None of the values below was calculated or measured; each is a machine-learned estimate of what the named method would yield. Some random noise has been added.

We consider the aluminum–selenium complex (Al<sub>i</sub>–Se<sub>Si</sub>) in zinc-blende SiGe (ordered alloy), for which the surrogate HSE06 binding energy (> 0 is attractive) for neutral pair from neutral constituents is 1.6 eV.
The binding energy Eb for neutral pair from neutral constituents (isolated defects minus complex) that surrogate HSE06 assigns to Ag on Si's site next to P on Ge's site in zinc-blende SiGe (F-43m, an ordered alloy) is about 1.6 eV.
With exchange and correlation described by surrogate HSE06, the total binding energy (neutral cluster relative to all its separate neutral parts, positive if bound) for the SnGa2V complex in diamond cubic elemental silicon is 4.1 eV.
Estimated binding energy of the complex (positive = bound) for neutral pair from neutral constituents for Cu at an interstitial site neighboring Ga replacing Si in zinc-blende Si$_{0.5}$Ge$_{0.5}$ (ordered alloy structure) (surrogate HSE06): 1.64 eV.
